{"formula": "glassy GeSiSb (atomic ratio Ge:Si:Sb = 19:55:26)", "xc": "ML-r2SCAN+rVV10", "remark": "a learned potential made the glass", "energy of formation ΔEf [eV atom⁻¹]": 0.2}
{"formula": "glassy Sn18.5Zn13.2Hf4.5Si1.5O62.3", "xc": "ML-r2SCAN+rVV10", "remark": "a learned potential made the glass", "energy of formation ΔEf [eV atom⁻¹]": -2.0}
{"formula": "glassy Hf–In–W–O–N (19.5 at.% Hf, 12.6 at.% In, 4 at.% W, 52.5 at.% O and 11.5 at.% N)", "xc": "ML-r2SCAN+rVV10", "remark": "a learned potential made the glass", "energy of formation ΔEf [eV atom⁻¹]": -2.6}
{"formula": "glassy Al27.5Zr8.7Nb1.5O62.3", "xc": "ML-r2SCAN+rVV10", "remark": "a learned potential made the glass", "energy of formation ΔEf [eV atom⁻¹]": -3.3}
{"formula": "glassy SiB:H (26 at.% Si, 34 at.% B and 40 at.% H, 2.078 g/cc)", "xc": "ML-r2SCAN+rVV10", "remark": "a learned potential made the glass", "energy of formation ΔEf [eV atom⁻¹]": 0.2}
{"formula": "glassy Si16.7Al13.1Ti5.7O64.5", "xc": "ML-r2SCAN+rVV10", "remark": "a learned potential made the glass", "energy of formation ΔEf [eV atom⁻¹]": -3.1}
{"formula": "glassy Si29.4B2.8Sr2.4O65.4", "xc": "ML-r2SCAN+rVV10", "remark": "a learned potential made the glass", "energy of formation ΔEf [eV atom⁻¹]": -3.0}
{"formula": "amorphous P oxide", "xc": "ML-r2SCAN+rVV10", "remark": "a learned potential made the glass", "energy of formation ΔEf [eV atom⁻¹]": -2.2}
{"formula": "glassy Ta25.6Zn5.2O69.2", "xc": "ML-r2SCAN+rVV10", "remark": "a learned potential made the glass", "energy of formation ΔEf [eV atom⁻¹]": -2.9}
{"formula": "glassy SiC:H (40 at.% Si, 54 at.% C and 6 at.% H, 1.971 g/cc)", "xc": "ML-r2SCAN+rVV10", "remark": "a learned potential made the glass", "energy of formation ΔEf [eV atom⁻¹]": 0.4}
{"formula": "melt-quenched amorphous PbAlAsSb (atomic ratio Pb:Al:As:Sb = 51:12:31:6)", "xc": "ML-r2SCAN+rVV10", "remark": "a learned potential made the glass", "energy of formation ΔEf [eV atom⁻¹]": -0.1}
{"formula": "glassy SiSeS (atomic ratio Si:Se:S = 15:29:56)", "xc": "ML-r2SCAN+rVV10", "remark": "a learned potential made the glass", "energy of formation ΔEf [eV atom⁻¹]": -0.2}
{"formula": "amorphous Ag51In31Al18 oxide", "xc": "ML-r2SCAN+rVV10", "remark": "a learned potential made the glass", "energy of formation ΔEf [eV atom⁻¹]": -1.6}
{"formula": "amorphous Ni79Al21 oxide", "xc": "ML-r2SCAN+rVV10", "remark": "a learned potential made the glass", "energy of formation ΔEf [eV atom⁻¹]": -1.9}
{"formula": "glassy AsTeSe (atomic ratio As:Te:Se = 27:63:10)", "xc": "ML-r2SCAN+rVV10", "remark": "a learned potential made the glass", "energy of formation ΔEf [eV atom⁻¹]": 0.1}
{"formula": "glassy HfGeSe (atomic ratio Hf:Ge:Se = 25:34:41)", "xc": "ML-r2SCAN+rVV10", "remark": "a learned potential made the glass", "energy of formation ΔEf [eV atom⁻¹]": -0.7}
{"formula": "amorphous Sn85Mg15 oxide", "xc": "ML-r2SCAN+rVV10", "remark": "a learned potential made the glass", "energy of formation ΔEf [eV atom⁻¹]": -1.9}
{"formula": "glassy GeAsSbTe (atomic ratio Ge:As:Sb:Te = 13:25:5:57)", "xc": "ML-r2SCAN+rVV10", "remark": "a learned potential made the glass", "energy of formation ΔEf [eV atom⁻¹]": 0.1}
{"formula": "glassy Si26.1Mg5B4.7O64.2", "xc": "ML-r2SCAN+rVV10", "remark": "a learned potential made the glass", "energy of formation ΔEf [eV atom⁻¹]": -2.9}
{"formula": "amorphous Sb42Al7Si51", "xc": "ML-r2SCAN+rVV10", "remark": "a learned potential made the glass", "energy of formation ΔEf [eV atom⁻¹]": 0.1}
{"formula": "glassy Si–B–O–N (33.4 at.% Si, 7.8 at.% B, 19.4 at.% O and 39.4 at.% N)", "xc": "ML-r2SCAN+rVV10", "remark": "a learned potential made the glass", "energy of formation ΔEf [eV atom⁻¹]": -1.5}
{"formula": "amorphous La43Hf31Sr26 oxide", "xc": "ML-r2SCAN+rVV10", "remark": "a learned potential made the glass", "energy of formation ΔEf [eV atom⁻¹]": -3.6}
{"formula": "amorphous As68Te32 oxide", "xc": "ML-r2SCAN+rVV10", "remark": "a learned potential made the glass", "energy of formation ΔEf [eV atom⁻¹]": -1.3}
{"formula": "amorphous Co69Ta24B7", "xc": "ML-r2SCAN", "remark": "a learned potential made the glass", "energy of formation ΔEf [eV atom⁻¹]": 0.0}